Predictions of a model fitted to DFT for possibly hypothetical materials:

When a neutral O monovacancy (V_O) in BaAc₂O₄ (space group I-42d) (O-rich) is calculated with ML-DFT-r2SCAN, the E_f is 6.6 eV.

We ran ML-DFT-r2SCAN on a neutral Pd monovacancy (v_Pd) in L12 VPd₃ (Pd-rich) and found that its E_f is 1.7 eV.

When a neutral O monovacancy (V_O) in strontium oxide (space group Fm-3m) (O-rich) is calculated with ML-DFT-r2SCAN, the E_f is 6.9 eV.

We ran ML-DFT-r2SCAN on a neutral P monovacancy (V_P) in Hf₃P₄ (space group Fd-3m) (P-rich) and found that its E_f is 2.6 eV.

We ran ML-r²SCAN+rVV10 on a neutral S monovacancy (V_S) in SrCu₂ThS₄ (space group C2/m) (S-rich) and found that its E_f is 3.8 eV.

We ran ML-DFT-r2SCAN on a neutral Cs monovacancy (V_Cs) in CsC₁₀ (space group Im-3) (Cs-rich) and found that its E_f is 2.0 eV.

We ran ML-r²SCAN+rVV10 on a neutral Y vacancy in Y2ScIn3Se6 (space group Cm) (Y-rich) and found that its E_f is 4.9 eV.

We ran ML-DFT-r2SCAN on a neutral Br monovacancy (V_Br) in Ba₆P₃Rh₂I₂Br₇ (space group Cc) (Br-rich) and found that its E_f is 3.5 eV.

When a neutral Sr monovacancy (V_Sr) in SrZnGa₃ (space group I-4m2) (Sr-rich) is calculated with ML-DFT-r2SCAN, the E_f is 3.4 eV.

We ran ML-DFT-r2SCAN on a neutral N monovacancy (V_N) in CrTiN₂ (space group Pmmn) (N-rich) and found that its E_f is 2.4 eV.

When a neutral Cu vacancy in Cu3(PO4)2 (space group P-1) (Cu-rich) is calculated with ML-DFT-r2SCAN, the E_f is 3.4 eV.

When a neutral Ga monovacancy (V_Ga) in ordered ZrIn₀.₅Ga₀.₅ (space group P4/mmm) (Ga-rich) is calculated with ML-DFT-r2SCAN, the E_f is 2.5 eV.

When a neutral Te monovacancy (V_Te) in Sb₂Ca₃Te₆ (space group R-3m) (Te-rich) is calculated with ML-r²SCAN+rVV10, the E_f is 2.1 eV.

When a neutral N monovacancy (V_N) in ScMn₅N₃ (space group C2/m) (N-rich) is calculated with ML-DFT-PBEsol, the E_f is 1.9 eV.

When a neutral Ti vacancy in Pd2TiSn (space group Fm-3m) (Ti-rich) is calculated with ML-DFT-r2SCAN, the E_f is 1.1 eV.

We ran ML-r²SCAN+rVV10 on a neutral Ge monovacancy (V_Ge) in Ra₃GeO (space group Pnma) (Ge-rich) and found that its E_f is 2.6 eV.

When a neutral Cu monovacancy (V_Cu) in Y₄Tc₃Cu (space group P4/mmm) (Cu-rich) is calculated with ML-DFT-r2SCAN, the E_f is 0.7 eV.

When a neutral Au monovacancy (V_Au) in Pd₇Au₃In (space group P1) (Au-rich) is calculated with ML-DFT-r2SCAN, the E_f is 1.1 eV.

When a neutral Ir monovacancy (V_Ir) in La₃IrSn₂ (space group Pnma) (Ir-rich) is calculated with ML-DFT-r2SCAN, the E_f is 1.4 eV.

When a neutral Zn monovacancy (V_Zn) in Tb₂PdZn (space group P2₁/m) (Zn-rich) is calculated with ML-DFT-r2SCAN, the E_f is 1.2 eV.

We ran ML-DFT-r2SCAN on a neutral O monovacancy (V_O) in Bi₃Nb₃O₁₁ (space group Pn-3) (O-rich) and found that its E_f is 4.2 eV.

We ran ML-DFT-r2SCAN on a neutral Tc monovacancy (V_Tc) in TcSbGe (space group P-3m1) (Tc-rich) and found that its E_f is 1.5 eV.

We ran ML-DFT-r2SCAN on a neutral O monovacancy (V_O) in BaZn₂Ge₂O₇ (space group Cmcm) (O-rich) and found that its E_f is 3.3 eV.

We ran ML-DFT-r2SCAN on a neutral Tl monovacancy (V_Tl) in thallium nitrite (space group Cm) (Tl-rich) and found that its E_f is 1.9 eV.

When a neutral N monovacancy (V_N) in Ra₃AlN₃ (space group Pnma) (N-rich) is calculated with ML-DFT-r2SCAN, the E_f is 1.6 eV.

We ran ML-DFT-r2SCAN on a neutral Pd monovacancy (V_Pd) in RbPd₂As₂ (space group C2/m) (Pd-rich) and found that its E_f is 1.2 eV.

When a neutral Ag vacancy in Ag (space group Fm-3m) (Ag-rich) is calculated with ML-DFT-r2SCAN, the E_f is 0.8 eV.

We ran ML-DFT-r2SCAN on a neutral Fe monovacancy (V_Fe) in MgZn₈Fe₁₆Co₇ (space group Pm) (Fe-rich) and found that its E_f is 0.9 eV.

When a neutral Ag monovacancy (V_Ag) in Sr₂Ca₁₈Ag₅PtRh₆ (space group Immm) (Ag-rich) is calculated with ML-DFT-r2SCAN, the E_f is 0.6 eV.

When a neutral Se monovacancy (V_Se) in NaSr₂BiSe (space group P4/nmm) (Se-rich) is calculated with ML-DFT-r2SCAN, the E_f is 5.0 eV.

We ran ML-DFT-r2SCAN on a neutral Y monovacancy (V_Y) in YPtP (space group Pnma) (Y-rich) and found that its E_f is 3.9 eV.

When a neutral Ca monovacancy (V_Ca) in CaRhTi₂ (space group Cmcm) (Ca-rich) is calculated with ML-DFT-r2SCAN, the E_f is 2.1 eV.